# Surrogate-model predictions for known or invented materials

formula & symmetry & case & theory & result \\
\hline
monoclinic Ca$_2$Zn$_2$Al & C2/m & - & ML-r²SCAN & permittivity at 633 nm (ε1) -9.3 \\
orthorhombic Ba$_2$AsN$_3$ & Cmce & (021)-oriented surface, from the bulk band edges & ML-HSE & electron affinity 0.17 eV \\
KLiGeO3 & C2/c & - & ML-r²SCAN & hole density of states mass 7.6 m_e \\
ZnNb2S3 & P4/mmm & - & ML-GGA-PBEsol & states at Fermi level 0.419 per eV per atom \\